Cs5F4 [P-3m1]; ML-DFT-HSE06; estimated energy band gap 0.00 eV
amorphous W68Al32; ML-DFT-r2SCAN (remark: a learned potential made the glass); ΔE_form 0.23 eV per atom
P63/mmc Be(10-11) on Pm-3m TlBr(110); ML-r²SCAN+rVV10 with HSE06 band edges (remark: this method failed a lab check); Schottky barrier height for electrons 0.23 eV
ZrSiTe contact to 1L ZrS2; ML-r²SCAN+rVV10 with HSE06 band edges (remark: this method failed a lab check); Schottky barrier height for electrons 0.29 eV
cubic AgBiSb [#198]; ML-DFT-HSE06; estimated energy band gap 0.00 eV
Y6CoGa2 [P-62m]; ML-DFT-r2SCAN; estimated energy band gap 0.00 eV
tetragonal Ca2Rh4GaSb3 [#115]; ML-DFT-r2SCAN; elastic shear modulus 29.0 GPa
amorphous Ti43Hf35Fe13La9 oxide; ML-DFT-r2SCAN (remark: a learned potential made the glass); static relative permittivity 23.0
Pb (100) contact to 1L α-In2Se3 (tetrahedral In down); ML-r²SCAN+rVV10 with HSE06 band edges (remark: this method failed a lab check); Schottky barrier height for electrons 0.16 eV
InxGa1−xAs (x = 0.4375)/InAs1−xPx (x = 0.5) heterojunction on AlAs(001); ML-HSE06 with spin–orbit coupling (remark: this method failed a lab check); VBO (In0.4375Ga0.5625As relative to InAs0.5P0.5) 0.10 eV
Sn2S5 [I41cd]; ML-r²SCAN+rVV10; estimated energy band gap 1.49 eV
orthorhombic Sr2InAlO5 [#62]; ML-DFT-r2SCAN; r2SCAN electronic dielectric constant 3.49
amorphous Te-Ge-Si-As (22 at.% Ge, 16 at.% Si and 12 at.% As, balance Te); ML-r²SCAN+D3 (remark: a learned potential made the glass); energy of formation per atom 0.07 eV per atom
MnGa4O8 [C2/m]; ML-r²SCAN+U; me* 8.4 m_0
cubic Ti2IrAl(310) [#216]; ML-DFT-r2SCAN; work function 3.83 eV
cubic Lu2AuAg(110) [#225]; ML-RPBE; RPBE adsorption energy of O -2.40 eV